Estimated by a model fitted to DFT

1. bixbyite Sc2O3, Ti at the Sc position neighboring a N interstitial (Ti_Sc–N_i): ML-estimated HSE06 (remark: shallow levels aren't counted) (3+/2+) level relative to the valence band maximum 1.46 eV
2. NiSi (Pnma), In migration by the vacancy mechanism, orthorhombic, on Si's site, paired with a vacancy of Si: estimated r2SCAN migration barrier 1.94 eV
3. ferroelectric orthorhombic HfO2, Al at the Hf position neighboring a Mn interstitial (Al_Hf–Mn_i): ML-HSE06 (remark: shallow levels aren't counted) (+/0) level relative to the valence band maximum 3.24 eV
4. 2H-MoS2, Ag at the Mo position neighboring In at the Mo position (AgMo–InMo): ML-HSE06 (remark: shallow levels aren't counted) (0/−) level relative to the valence band maximum 0.1 eV
5. ZnTe (F-43m), Sb on Zn's site next to interstitial Ni: ML-predicted HSE06 Eb (> 0 is attractive) for (Sb_Zn-Ni_i)^- from Sb_Zn^- + Ni_i^0 0.38 eV
6. tetragonal ZrO2 (P42/nmc), migration of the Sn interstitial, 4+ charge state: surrogate r2SCAN migration barrier 2.61 eV
7. 4H-SiC (P63mc), Al on C's site next to Mo on C's site: ML-HSE06 Eb (> 0 is attractive) for neutral pair from neutral constituents 1.6 eV
8. cubic CaF2, Mg at the Ca position neighboring a Li interstitial (Mg_Ca–Li_i): surrogate HSE06 Eb (> 0 is attractive) for (Mg_Ca-Li_i)^- from Mg_Ca^0 + Li_i^- 0.72 eV